Surrogate-model predictions for real and hypothetical materials (not simulated directly).

ML-r²SCAN gives orthorhombic Al₈ZnGa₄Ge₂Rh₃ in C222₁ a ν of 0.27.
ML-r²SCAN predicts that K5Mg3Hg2P5 in C2/c has a ν of 0.25.